Neither calculated nor measured, every value below is a machine-learned model's estimate of what the named method would find. Some random noise has been added.

The segregation energy per atom (most stable interface position minus a position inside the semiconductor) for MgIn on Si(001) with vanadium at an interstitial site at the interface (remark: an idealized interface), according to ML-r²SCAN, is about -1.3 eV.
The ML-r²SCAN prediction for the solute segregation energy (energy with the dopant at its preferred interface site less that with it in the semiconductor) of a single Mg atom replacing Si in the interfacial region of CuSe₂/Si(001) (remark: an idealized interface) is -3.31 eV.
In the case of an interstitial Na atom at the SiGe(001) face beneath a layer of Nb (remark: an idealized interface), the interfacial dopant segregation energy from ML-r²SCAN is -1.2 eV.
With ML-r²SCAN, the segregation energy (dopant energy at the best interface site minus that inside the semiconductor) for the HfGe₂/Si(110) interface with Cl at an interstitial site (remark: an idealized interface) is about -3.2 eV.
With exchange and correlation described by ML-r²SCAN, the segregation energy (energy change on moving the dopant from inside the semiconductor to its most stable interface site) for the Ru/SiGe(110) interface with Mg at a site normally held by Si (remark: an idealized interface) is -1.8 eV.
For Zn occupying one Si site at the Si(001) face beneath a layer of NiAs₂ (remark: an idealized interface), the interfacial segregation energy (energy at the preferred interface site, taking the semiconductor interior as zero) at the ML-r²SCAN level of theory is -1.8 eV.
We report the ML-r²SCAN segregation energy (final minus initial energy as the dopant leaves the semiconductor interior for the best interface site) for one Al atom in place of a host Si atom at an interface site in the YIn (relaxed from COD 1539397)/Si(111) stack (remark: an idealized interface) as -1.9 eV.
The ML-r²SCAN dopant segregation energy for the Mn_i defect at the interface that Ge(110) forms with V₃Pd (remark: an idealized interface) is about -2.2 eV.
ML-r²SCAN segregation energy (final minus initial energy as the dopant leaves the semiconductor interior for the best interface site) for N on the Si sublattice located at the Si(111)/V₃Pd boundary (remark: an idealized interface): -1.7 eV.
With ML-r²SCAN, the bulk-to-interface transfer energy (dopant energy at the best interface site minus that in the semiconductor) for a single Ni interstitial at the buried interface of Sr₅Ge₃-covered Ge(110) (remark: an idealized interface) is -1.4 eV.
The ML-r²SCAN data give the segregation energy (negative when the best interface site is more stable than a site inside the semiconductor) for Ge substituting for Si in the interfacial region of PtGe/Si(111) (remark: an idealized interface) as about -0.06 eV.
If you need the interfacial segregation energy (energy at the preferred interface site, taking the semiconductor interior as zero) for one Mo atom in an interstitial position at the interface of Si(001) with an overlayer of a-La₂O₃ (remark: an idealized interface; a learned potential made the glass), ML-r²SCAN gives -0.3 eV.
Method: ML-r²SCAN; property: segregation energy (final minus initial energy as the dopant leaves the semiconductor interior for the best interface site); structure: an interstitial C atom in the interfacial region of Zr₅Ge₃/Ge(111) (remark: an idealized interface); value: -6.66 eV.
